Machine-learning estimates, not calculations

Task: estimate the ML-estimated r2SCAN result for Ni on Si moving with a neighbouring V_Si in fluorite-type CoSi2.
Answer: migration barrier 1.73 eV

Q: What does ML-predicted r2SCAN give for Ba on the C site paired with a C vacancy with charge 0 in SiC (4H)?
A: The hopping barrier for long-range diffusion is 5.13 eV.

Q: What does ML-predicted r2SCAN give for I_O bound to a nearest-neighbour O vacancy in the -1 charge state in HfO2 (polar orthorhombic)?
A: The hopping barrier for long-range diffusion is 3.36 eV.

Q: What does ML-HSE06 give for a complex of substitutional O on the Si site and Pt occupying one Si site at nearest-neighbour separation in diamond cubic Si [Fd-3m]?
A: The binding energy of the neutral pair is 1.95 eV.